Machine-learning estimates, not calculations

When a single Ge atom replacing Al directly beside Sc at a site normally held by Al in θ-Al2O3 is calculated with surrogate HSE06 (remark: shallow levels aren't counted), the ε(+1/-1) measured down from the conduction band edge is 1.47 eV.